Values estimated by a neural network for possibly hypothetical materials

## SrHfO3/YLuO3 on NaNbO3(001)
an ML model of a dielectric-dependent hybrid + spin-orbit coupling results
remark: this method failed a lab check
valence-band offset (SrHfO3 minus YLuO3): -1.0 eV

## SrZr0.5Sn0.5O3/PbTiO3 on LaLuO3(001)
an ML model of a dielectric-dependent hybrid + spin-orbit coupling results
remark: this method failed a lab check
valence-band offset (SrZr0.5Sn0.5O3 minus PbTiO3): -1.6 eV

## NaTaO3/BiAlxY1−xO3 (x = 0.5) grown on SrHf0.25Ti0.75O3(001)
an ML model of a dielectric-dependent hybrid + spin-orbit coupling results
remark: this method failed a lab check
valence-band offset (NaTaO3 minus BiAl0.5Y0.5O3): -0.7 eV

## PbTiO3/LaAl0.5Sc0.5O3 on LaScO3(001)
an ML model of a dielectric-dependent hybrid + spin-orbit coupling results
remark: this method failed a lab check
valence-band offset (PbTiO3 minus LaAl0.5Sc0.5O3): 1.1 eV

## NaNbO3/BiScO3 grown on Ba0.5Ca0.5Hf0.75Ge0.25O3(001)
an ML model of a dielectric-dependent hybrid + spin-orbit coupling results
remark: this method failed a lab check
valence-band offset (NaNbO3 minus BiScO3): -0.6 eV

## PbTiO3/La0.5Y0.5ScO3 on LaGaO3(001)
an ML model of a dielectric-dependent hybrid + spin-orbit coupling results
remark: this method failed a lab check
valence-band offset (PbTiO3 minus La0.5Y0.5ScO3): 1.1 eV

## KNbO3/KTa0.5Nb0.5O3 on LaSc0.5In0.5O3(001)
an ML model of a dielectric-dependent hybrid + spin-orbit coupling results
remark: this method failed a lab check
valence-band offset (KNbO3 minus KTa0.5Nb0.5O3): 0.1 eV

## AgNbO3/La0.5Bi0.5Al0.5Ga0.5O3 grown on AgNbO3(001)
an ML model of a dielectric-dependent hybrid + spin-orbit coupling results
remark: this method failed a lab check
valence-band offset (AgNbO3 minus La0.5Bi0.5Al0.5Ga0.5O3): 0.5 eV

## Sr0.5Pb0.5Sn0.75Ti0.25O3/SrHf0.25Sn0.75O3 on SrHfO3(001)
an ML model of a dielectric-dependent hybrid + spin-orbit coupling results
remark: this method failed a lab check
valence-band offset (Sr0.5Pb0.5Sn0.75Ti0.25O3 minus SrHf0.25Sn0.75O3): 1.1 eV

## LaScxIn1−xO3 (x = 0.75)/SrZrxSn1−xO3 (x = 0.75) grown on Sr0.5Pb0.5SnO3(001)
an ML model of a dielectric-dependent hybrid + spin-orbit coupling results
remark: this method failed a lab check
valence-band offset (LaSc0.75In0.25O3 minus SrZr0.75Sn0.25O3): 0.6 eV

## PbZrxSn1−xO3 (x = 0.25)/KNbO3 grown on BaZrO3(001)
an ML model of a dielectric-dependent hybrid + spin-orbit coupling results
remark: this method failed a lab check
valence-band offset (PbZr0.25Sn0.75O3 minus KNbO3): 0.1 eV

## CaGeO3/AgTaO3 grown on NaSbO3(001)
an ML model of a dielectric-dependent hybrid + spin-orbit coupling results
remark: this method failed a lab check
valence-band offset (CaGeO3 minus AgTaO3): -1.1 eV